Estimates for ideal, clean interfaces

a diyttrium carbide (101̄4)/iridium monosilicide (011) junction was studied in estimated r2SCAN+rVV10, where its ideal work of separation (W_sep) equals 3.17 J/m^2.
calcium(001) bonded to MnP-structured nickel monosilicide (011) was studied in estimated r2SCAN+rVV10 (remark: this method has passed no lab check, and failed one on pairs that react), where its separation work equals 2.36 J/m^2.
Within estimated r2SCAN+rVV10, a SrGa₄(112)/SrPd₂(100) junction is found to have an ideal work of separation (W_sep) of 2.14 J/m^2.
Within estimated r2SCAN+rVV10, a Ca₃PN(100)/SrCaGe(100) junction is found to have an ideal work of separation (W_sep) of 1.32 J/m^2.
a GST(0001)/tin dioxide (110) junction was studied in estimated r2SCAN+rVV10, where its ideal work of separation (W_sep) equals 0.42 J/m^2.
Within estimated r2SCAN+rVV10, an indium bismuthide (102)/zirconium monotelluride (101̄1) junction is found to have an ideal work of separation (W_sep) of 1.56 J/m^2.
a zirconium monogermanide (110)/aluminum arsenide (110) junction was studied in estimated r2SCAN+rVV10 (remark: this method failed a lab check: work of separation), where its ideal work of separation (W_sep) equals 1.44 J/m^2.
Within estimated r2SCAN+rVV10, a tantalum phosphide (001)/thulium(101̄0) junction is found to have an ideal work of separation (W_sep) of 3.74 J/m^2.
Pm-3m HoMg(100) on R32 Ni3Se2(10-11) was studied in estimated r2SCAN+rVV10, where its ideal work of separation (W_sep) equals 2.93 J/m^2.
Within estimated r2SCAN+rVV10, Pm-3m SrTl(111) on Pm-3m ThRh3(100) is found to have an ideal work of separation (W_sep) of 2.99 J/m^2.
an indium(001)/ruthenium diboride (100) junction was studied in estimated r2SCAN+rVV10, where its ideal work of separation (W_sep) equals 2.01 J/m^2.
Within estimated r2SCAN+rVV10, Im-3m Li(110) on Fddd TiSi2(010) is found to have an ideal work of separation (W_sep) of 1.75 J/m^2.
Within estimated r2SCAN+rVV10, a palladium monosilicide (011)/LaCuO₃(011̄2) junction is found to have an ideal work of separation (W_sep) of 4.21 J/m^2.
calcium(001) bonded to B-terminated aluminium diboride-structured titanium diboride (0001) was studied in estimated r2SCAN+rVV10 (remark: this method has passed no lab check, and failed one on pairs that react), where its separation work equals 3.4 J/m^2.
C2221 Y3TaO7(010) on Fm-3m ZrO2(110) was studied in estimated r2SCAN+rVV10, where its ideal work of separation (W_sep) equals 1.3 J/m^2.
Ag(001) on YAlO3(010) (orthorhombic perovskite structure) was studied in estimated r2SCAN+rVV10 (remark: this method failed a lab check: a work of adhesion's change between two substrates), where its separation work equals 1.41 J/m^2.
Within estimated r2SCAN+rVV10, an AlB2-type yttrium disilicide (101̄1)/boron subarsenide (011̄2) junction (remark: this method failed a lab check: work of separation) is found to have an ideal work of separation (W_sep) of 2.01 J/m^2.
a Ti₂GaC(0001)/YIr₂(110) junction was studied in estimated r2SCAN+rVV10, where its ideal work of separation (W_sep) equals 4.92 J/m^2.
a titanium aluminide (101)/rubidium fluoride (100) junction was studied in estimated r2SCAN+rVV10 (remark: this method failed a lab check: work of separation), where its ideal work of separation (W_sep) equals 0.61 J/m^2.
a molybdenum disilicide (101)/niobium(110) junction was studied in estimated r2SCAN+rVV10, where its ideal work of separation (W_sep) equals 4.35 J/m^2.
I-42d CuAlS2(101) on C2/m In2Ge2O7(010) was studied in estimated r2SCAN+rVV10, where its ideal work of separation (W_sep) equals 0.93 J/m^2.
a CoGa(110)/hexagonal gallium nitride (112̄0) junction was studied in estimated r2SCAN+rVV10 (remark: this method failed a lab check: work of separation), where its ideal work of separation (W_sep) equals 1.55 J/m^2.
a HoRh(110)/Ta₂Te₃(201̄) junction was studied in estimated r2SCAN+rVV10, where its ideal work of separation (W_sep) equals 1.42 J/m^2.
Within estimated r2SCAN+rVV10, a hafnium tritelluride (001)/tetragonal barium titanate (110) junction (remark: this method failed a lab check: work of separation) is found to have an ideal work of separation (W_sep) of 0.45 J/m^2.